Estimates, from a fitted model

Columns: ML-estimated coefficient of thermal expansion [10⁻⁶ K⁻¹]; ML-estimated volume per atom V₀ [Å³ per atom]; ML-estimated thermal conductivity [W/(m K)]; ML-estimated bulk modulus [GPa]; ML-estimated Young's modulus [GPa]
Zn₀.₈₅Co₀.₁₅Cl [F-43m] | 21.5, 22, 0.9, 35.2, 37.6